According to ML-DFT-r2SCAN, the a-SiO₂/a-HfO₂ interface with Sn–Be oxide interlayer (cation ratio 75:25) (remark: a learned potential made the glass; this method failed a lab check; the HfO2 is largely crystalline) has a threshold voltage shift ΔV_th of 0.003 V.
According to ML-DFT-r2SCAN, the a-SiO₂/a-HfO₂ heterostructure with a ternary oxide interlayer of 50 cation% B and 50 cation% Lu at a cation sheet density of 10.9×10¹⁴ cm⁻² (remark: a learned potential made the glass; this method failed a lab check; the HfO2 is largely crystalline) has a threshold voltage shift ΔV_th of -0.186 V.
According to ML-DFT-r2SCAN, the a-SiO₂/a-HfO₂ heterostructure with a ternary oxide interlayer of 50 cation% Sr and 50 cation% P at a cation sheet density of 3.6×10¹⁴ cm⁻² (remark: a learned potential made the glass; this method failed a lab check; the HfO2 is largely crystalline) has a threshold voltage shift ΔV_th of -0.680 V.
According to ML-DFT-r2SCAN, the a-SiO₂/a-HfO₂ interface with Dy–B oxide interlayer (cation ratio 75:25) (remark: a learned potential made the glass; this method failed a lab check; the HfO2 is largely crystalline) has a threshold voltage shift ΔV_th of -0.310 V.
According to ML-DFT-r2SCAN, the a-SiO₂/a-HfO₂ interface with In–Sr oxide interlayer (cation ratio 75:25) (remark: a learned potential made the glass; this method failed a lab check; the HfO2 is largely crystalline) has a threshold voltage shift ΔV_th of -0.513 V.
According to ML-DFT-r2SCAN, the a-SiO₂/a-HfO₂ interface with Rb–Nb oxide interlayer (cation ratio 75:25) (remark: a learned potential made the glass; this method failed a lab check; the HfO2 is largely crystalline) has a threshold voltage shift ΔV_th of -1.645 V.
According to ML-DFT-r2SCAN, the a-SiO₂/a-HfO₂ interface with Sc–Lu oxide interlayer (cation ratio 75:25) (remark: a learned potential made the glass; this method failed a lab check; the HfO2 is largely crystalline) has a threshold voltage shift ΔV_th of -0.145 V.
At the ML-DFT-r2SCAN level, the a-SiO₂/a-HfO₂ interface with Ta–Ho oxide interlayer (cation ratio 50:50) (remark: a learned potential made the glass; this method failed a lab check; the HfO2 is largely crystalline) shows a threshold voltage shift ΔV_th of -0.149 V.
According to ML-DFT-r2SCAN, the a-SiO₂/a-HfO₂ interface with Ba–Mo oxide interlayer (cation ratio 50:50) (remark: a learned potential made the glass; this method failed a lab check; the HfO2 is largely crystalline) has a threshold voltage shift ΔV_th of -0.851 V.
According to ML-DFT-r2SCAN, amorphous SiO2/HfO2 with an oxide layer of 75% Mo and 25% Sm (remark: a learned potential made the glass; this method failed a lab check; the HfO2 is largely crystalline) has a threshold voltage shift ΔV_th of -0.301 V.
At the ML-DFT-r2SCAN level, the a-SiO₂/a-HfO₂ interface with Be–Tc oxide interlayer (cation ratio 75:25) (remark: a learned potential made the glass; this method failed a lab check; the HfO2 is largely crystalline) shows a threshold voltage shift ΔV_th of -0.003 V.
According to ML-DFT-r2SCAN, the a-SiO₂/a-HfO₂ interface with Ac–Gd oxide interlayer (cation ratio 75:25) (remark: a learned potential made the glass; this method failed a lab check; the HfO2 is largely crystalline) has a threshold voltage shift ΔV_th of -0.579 V.
At the ML-DFT-r2SCAN level, amorphous SiO2/HfO2 with an oxide layer of 75% Ca and 25% Tc (remark: a learned potential made the glass; this method failed a lab check; the HfO2 is largely crystalline) shows a threshold voltage shift ΔV_th of -0.674 V.
According to ML-DFT-r2SCAN, amorphous SiO2/HfO2 with an oxide layer of 50% Ce and 50% Po (remark: a learned potential made the glass; this method failed a lab check; the HfO2 is largely crystalline) has a threshold voltage shift ΔV_th of -0.709 V.
At the ML-DFT-r2SCAN level, the amorphous SiO₂/HfO₂ interface with 10.9×10¹⁴ titanium atoms per cm² added as an oxide layer (remark: a learned potential made the glass; this method failed a lab check; the HfO2 is largely crystalline) shows a threshold voltage shift ΔV_th of -0.090 V.
At the ML-DFT-r2SCAN level, the a-SiO₂/a-HfO₂ interface with Dy–Sn oxide interlayer (cation ratio 50:50) (remark: a learned potential made the glass; this method failed a lab check; the HfO2 is largely crystalline) shows a threshold voltage shift ΔV_th of -0.201 V.
At the ML-DFT-r2SCAN level, the a-SiO₂/a-HfO₂ interface with W–Li oxide interlayer (cation ratio 75:25) (remark: a learned potential made the glass; this method failed a lab check; the HfO2 is largely crystalline) shows a threshold voltage shift ΔV_th of -0.494 V.
At the ML-DFT-r2SCAN level, amorphous SiO₂/HfO₂ with a dipole layer of Rb oxide (remark: a learned potential made the glass; this method failed a lab check; the HfO2 is largely crystalline) shows a threshold voltage shift ΔV_th of -2.192 V.
According to ML-DFT-r2SCAN, the a-SiO₂/a-HfO₂ interface with Ga–P oxide interlayer (cation ratio 75:25) (remark: a learned potential made the glass; this method failed a lab check; the HfO2 is largely crystalline) has a threshold voltage shift ΔV_th of -0.002 V.
At the ML-DFT-r2SCAN level, amorphous SiO2/HfO2 with an oxide layer of 75% La and 25% Tc (remark: a learned potential made the glass; this method failed a lab check; the HfO2 is largely crystalline) shows a threshold voltage shift ΔV_th of -0.533 V.
At the ML-DFT-r2SCAN level, the a-SiO₂/a-HfO₂ interface with V–Sr oxide interlayer (cation ratio 50:50) (remark: a learned potential made the glass; this method failed a lab check; the HfO2 is largely crystalline) shows a threshold voltage shift ΔV_th of -0.637 V.
At the ML-DFT-r2SCAN level, the a-SiO₂/a-HfO₂ heterostructure with a ternary oxide interlayer of 50 cation% Sr and 50 cation% In at a cation sheet density of 3.6×10¹⁴ cm⁻² (remark: a learned potential made the glass; this method failed a lab check; the HfO2 is largely crystalline) shows a threshold voltage shift ΔV_th of -0.777 V.
According to ML-DFT-r2SCAN, the a-SiO₂/a-HfO₂ interface with Ag–Tc oxide interlayer (cation ratio 75:25) (remark: a learned potential made the glass; this method failed a lab check; the HfO2 is largely crystalline) has a threshold voltage shift ΔV_th of -0.767 V.
According to ML-DFT-r2SCAN, the a-SiO₂/a-HfO₂ interface with Mg–V oxide interlayer (cation ratio 50:50) (remark: a learned potential made the glass; this method failed a lab check; the HfO2 is largely crystalline) has a threshold voltage shift ΔV_th of -0.202 V.